- Si0.75Ge0.25/Si0.34375Ge0.625Sn0.03125 on a (110) MgS substrate: ML-HSE06 with spin–orbit coupling (remark: this method failed a lab check) E_c(Si0.34375Ge0.625Sn0.03125) - E_c(Si0.75Ge0.25) 0.20 eV
- TiNdO3Cl (#1): ML-DFT-HSE06 static dielectric constant ε_0 22.8
- Sr(001)/Ti-terminated Ti3SiC2(0001): ML-r²SCAN+rVV10 (remark: this method failed a lab check) W_sep 1.76 J/m²
- UPb intermetallic (#141), (112) surface: ML-DFT-r2SCAN workfunction 3.61 eV